# Approximate values from a learned model for real and hypothetical materials (not calculations)

compound	functional	remark	result
Zn0.375Cd0.625Se/Al0.625Ga0.375P0.5Sb0.5 on AlP0.3125Sb0.6875(001)	ML-HSE06 + SOC	this method failed a lab check	valence band offset Ev(Zn0.375Cd0.625Se) − Ev(Al0.625Ga0.375P0.5Sb0.5) -0.97 eV
Ge/Hg0.3125Zn0.6875S0.5625Se0.4375, strained to GaAs (001)	ML-HSE06 + SOC	this method failed a lab check	valence band offset Ev(Ge) − Ev(Hg0.3125Zn0.6875S0.5625Se0.4375) 1.32 eV
In0.3125Ga0.6875Sb/AlAs0.25Sb0.75, strained to GaSb (001)	ML-HSE06 + SOC	this method failed a lab check	valence band offset Ev(In0.3125Ga0.6875Sb) − Ev(AlAs0.25Sb0.75) 0.64 eV
Cd0.1875Mg0.8125S/In0.5625Al0.4375As, strained to GaSb (001)	ML-HSE06 + SOC	this method failed a lab check	valence band offset Ev(Cd0.1875Mg0.8125S) − Ev(In0.5625Al0.4375As) -1.73 eV
Cd0.0625Mg0.9375Se/In0.4375Al0.5Ga0.0625As0.6875P0.3125, strained to InAs (001)	ML-HSE06 + SOC	this method failed a lab check	valence band offset Ev(Cd0.0625Mg0.9375Se) − Ev(In0.4375Al0.5Ga0.0625As0.6875P0.3125) -1.45 eV
InP0.5625Sb0.4375/In0.5Al0.125Ga0.375As0.125Sb0.875, strained to InAs (001)	ML-HSE06 + SOC	this method failed a lab check	valence band offset Ev(InP0.5625Sb0.4375) − Ev(In0.5Al0.125Ga0.375As0.125Sb0.875) -0.40 eV
InAs0.75Sb0.25/GaAs0.5625Sb0.4375, strained to GaAs (001)	ML-HSE06 + SOC	this method failed a lab check	valence band offset Ev(InAs0.75Sb0.25) − Ev(GaAs0.5625Sb0.4375) 0.15 eV
Zn0.5Cd0.5O/In0.25Al0.75As on GaAs(001)	ML-HSE06 + SOC	this method failed a lab check	valence band offset Ev(Zn0.5Cd0.5O) − Ev(In0.25Al0.75As) -0.47 eV
AlAs0.625P0.375/Al0.75Ga0.25P on AlAs(001)	ML-HSE06 + SOC	this method failed a lab check	valence band offset Ev(AlAs0.625P0.375) − Ev(Al0.75Ga0.25P) 0.06 eV
Cd0.6875Mg0.3125Se/Hg0.0625Cd0.9375Se, strained to Cd0.6875Mg0.3125Se (001)	ML-HSE06 + SOC	this method failed a lab check	valence band offset Ev(Cd0.6875Mg0.3125Se) − Ev(Hg0.0625Cd0.9375Se) -0.28 eV
In0.8125Ga0.1875As/Al0.9375Ga0.0625Sb, strained to InAs (110)	ML-HSE06 + SOC	this method failed a lab check	valence band offset Ev(In0.8125Ga0.1875As) − Ev(Al0.9375Ga0.0625Sb) -0.26 eV
AlAs0.4375Sb0.5625/In0.375Al0.625As, strained to GaSb (001)	ML-HSE06 + SOC	this method failed a lab check	valence band offset Ev(AlAs0.4375Sb0.5625) − Ev(In0.375Al0.625As) 0.16 eV